A fitted model's guesses (not calculations):

- ScSbTe₃ (0001) surface [No. 160]: ML-r²SCAN+rVV10 specific surface energy 0.17 J/m^2